# Output of a DFT surrogate for real and hypothetical materials

Calculations on a neutral As-site vacancy (v_As) in vanadium arsenide V5As3 in P63/mcm (As-rich conditions) with ML-r²SCAN yield an E_form of 2.68 eV.

With ML-r²SCAN, we obtain for a neutral Ge-site vacancy (V_Ge) in barium silver germanide BaAgGe in Pmma (Ge-rich conditions) an E_form of 1.53 eV.

Calculations on a neutral Sc-site vacancy (V_Sc) in ScAu5 intermetallic in F-43m (Sc-rich conditions) with ML-r²SCAN yield an E_form of 2.88 eV.

With ML-r²SCAN, we obtain for a neutral N vacancy in Mn4PuCr7N12 in P4mm (N-rich) an E_form of 0.95 eV.

Calculations on a neutral Li vacancy in Li3AsSe4 in Pmn21 (Li-rich) with ML-r2SCAN+rVV10 yield an E_form of 3.36 eV.

Calculations on a neutral O vacancy in ScVO4 in I41/amd (O-rich) with ML-r²SCAN yield an E_form of 5.06 eV.

With ML-r²SCAN, we obtain for a neutral O-site vacancy (V_O) in barium gallium niobium oxide Ba2GaNbO6 in Fm-3m (O-rich conditions) an E_form of 5.77 eV.

With ML-r²SCAN, we obtain for a neutral Si-site vacancy (V_Si) in tungsten rhenium silicide W3ReSi8 in P4/mmm (Si-rich conditions) an E_form of 2.43 eV.

With ML-r²SCAN, we obtain for a neutral N-site vacancy (V_N) in LiGe2N3 in P-3m1 (N-rich conditions) an E_form of 2.72 eV.

Calculations on a neutral Ti-site vacancy (V_Ti) in copper titanium oxide Cu2Ti4O9 in C2/m (Ti-rich conditions) with ML-r2SCAN+U yield an E_form of 8.63 eV.

Calculations on a neutral Ag-site vacancy (V_Ag) in silver niobium oxide Ag2Nb4O11 in R-3c (Ag-rich conditions) with ML-r²SCAN yield an E_form of 1.06 eV.

With ML-r²SCAN, we obtain for a neutral Mg-site vacancy (V_Mg) in SeMg2Ag in F-43m (Mg-rich conditions) an E_form of -0.23 eV.

With ML-r²SCAN, we obtain for a neutral Mg-site vacancy (V_Mg) in MgSe2O7 in P-1 (Mg-rich conditions) an E_form of 11.07 eV.

Calculations on a neutral Ge vacancy in SmPdGe in Pnma (Ge-rich) with ML-r²SCAN yield an E_form of 2.46 eV.

With ML-r²SCAN, we obtain for a neutral Ga vacancy in Ca3Ga3NbSi2O14 in P321 (Ga-rich) an E_form of 9.35 eV.

Calculations on a neutral Fe-site vacancy (V_Fe) in FeBe2Pd intermetallic in P63/mmc (Fe-rich conditions) with ML-r²SCAN yield an E_form of 1.11 eV.